Compound; Space group; Case; Theory; Formation energy [eV]
calcium indium gallium oxide (Ca2InGaO5); Ima2, orthorhombic; neutral Ga vacancy, gallium-rich environment; ML-r2SCAN meta-GGA; 7.53
strontium zinc chromium oxide (SrZnCr2O8); R-3, rhombohedral; neutral O vacancy, oxygen-rich environment; ML-r2SCAN meta-GGA; 3.24
Ba4LaSbSe4; I4/m; neutral Se vacancy, Se-rich; ML-r²SCAN+rVV10; 4.92
Sr3(SmO3)P; P63/mmc; neutral P vacancy, P-rich; ML-r2SCAN meta-GGA; 4.31
N2O3Sn3; Cmcm, orthorhombic; neutral N vacancy, nitrogen-rich environment; ML-r2SCAN meta-GGA; 1.59
ScSn; I-4; neutral Sc vacancy, Sc-rich; ML-r2SCAN meta-GGA; 2.26
Cd2GeOTe2; Cmc21, orthorhombic; neutral O vacancy, oxygen-rich environment; ML-r²SCAN+rVV10; 3.52
Ca2GeN6Ra3Ti; Pna21, orthorhombic; neutral Ge vacancy, germanium-rich environment; ML-r2SCAN meta-GGA; 4.61